Q: What does ML-DFT (r2SCAN) give for the (01-11) surface of trigonal Na9V3I2O11 (No. 156)?
A: The VBM depth below vacuum is 4.69 eV.

Q: What does an ML model of the study of adsorption in HSE06+D4 (starting from r2SCAN's structures) give for the (110) surface of cubic AuBeAl (No. 216)?
A: The HSE06-D4 adsorption energy of CH3 is 0.04 eV.

Q: What does ML-r2SCAN+rVV10 give for cubic TaC(100) on a trigonal Sb2Te(0001) substrate (remark: this method failed a lab check)?
A: The work per unit area to separate the interface into two free surfaces is 0.74 J m⁻².

Q: What does ML-DFT (r2SCAN) give for Rh2Si on β-Ga2O3(001)?
A: The interface energy per unit area is 1.53 J m⁻².

Task: estimate the ML-DFT (r2SCAN) result for the (0001) surface of rhombohedral Zr5Ta3P12 (No. 148).
Answer: electron work function 5.03 eV

Task: estimate the ML-DFT (r2SCAN) result for the (001) surface of Ca2Fe2Si2C (C2/m).
Answer: electron work function 2.78 eV

Task: estimate the ML-r2SCAN with HSE06 band edges result for the Ir vacancy in orthorhombic IrN3F2 (No. 43) (growth conditions most conducive to defect formation) (remark: further charges may be stable).
Answer: formation energy with the Fermi level at midgap 3.08 eV

Task: estimate the ML-r2SCAN+rVV10 result for amorphous Si65Al18B17 oxynitride with 11% N (remark: a learned potential made the glass).
Answer: density 2.32 g/cm^3

Q: What does ML-RPBE give for the (310) surface of Mn4Ag3SnPd8 (P4/mmm)?
A: The DFT-RPBE adsorption energy E_ads of N is 0.80 eV.

Q: What does ML-DFT (r2SCAN) give for monoclinic In2Ta2O5 (No. 12)?
A: The G is 31.0 GPa.

Q: What does ML-r2SCAN+rVV10 with HSE06 band edges give for single-layer InSe supported on Re(0001) (remark: this method failed a lab check)?
A: The barrier height ΦBn is 0.68 eV.

Q: What does ML-r2SCAN+rVV10 give for Mg2Ga2Te2Se3 (P-3m1)?
A: The hole effective mass is 1.15 m0.